## Ca8O9 (C2/c)
ML-r2SCAN results
modulus of rigidity (G): 71 GPa

## PtGaSi (R-3m)
ML-r2SCAN results
modulus of rigidity (G): 24.2 GPa